Output of a DFT surrogate for materials that may not exist:

[ML-r²SCAN] Ba2Ga4MoO14Sr3 (space group Cmm2, #35): hole mass = 6.8 m_e
[ML-r²SCAN] Mg6Zr3Al2Si2O19 (space group C2/m): hole mass = 4.8 m_e